Machine-learning estimates for materials that may not exist (not calculations).

Formula & Space group & System & Functional & Remark & Result \\
\hline
RhPt$_2$Zn$_2$YSr & I$\bar{4}$m2 & - & ML-r²SCAN & - & ħω_p 3.69 eV \\
Ba$_{11}$Sb$_4$PbO$_{23}$ & C2/c & - & ML-r2SCAN+rVV10 & - & formation energy -2.55 eV/atom \\
amorphous Ge51Si25Te17Se7 & - & - & ML-r2SCAN+rVV10 & a learned potential made the glass & material density 4.70 g/cc \\
Pnma SrCaSi(001) on P63mc AlN(10-10) & - & - & ML-r2SCAN+rVV10 & this method failed a lab check & ideal work of separation (W$_{sep}$) 1.55 J/m^2 \\
NaScO$_2$ (0001) (R$\bar{3}$m) on BiTi$_8$O$_7$ (010) (Cmmm) & - & - & ML-r2SCAN+rVV10 & this method failed a lab check & ideal work of separation (W$_{sep}$) 0.60 J/m^2 \\
Cu$_2$GeTe$_3$ (010) (Imm2)/Si (100) (Fd$\bar{3}$m) & - & - & ML-r2SCAN+rVV10 with HSE06 band edges & this method failed a lab check & electron barrier height 0.58 eV \\
Li$_8$SbNb$_7$O$_{24}$ & R3 & Li interstitial migration, ion charge: 1, path: the easiest & ML-r2SCAN on a learned potential's paths & - & migration barrier 0.87 eV \\
1L MoSe$_2$/Pd (110) & - & - & ML-r2SCAN+rVV10 & - & ideal work of separation (unrelaxed) 1.47 J/m^2 \\
ordered MgTe$_{0.25}$Se$_{0.5}$S$_{0.25}$ & R3m & Se-on-Mg antisite (SeMg) & ML-r2SCAN+rVV10 with HSE06 band edges & further charges may be stable & donor level (+1/0) above E$_v$ 0.19 eV \\
RuNaRbF$_6$ & P312 & - & ML-r²SCAN & - & formation energy -2.53 eV/atom \\
Ni$_3$Sb on a HfSiO$_4$ substrate & - & - & ML-r²SCAN & a learned potential made the glass; this method failed a lab check & EWF 4.58 eV \\
Rh3Pd2B2 & C2/m & - & ML-r²SCAN & - & modulus of rigidity (G) 62 GPa \\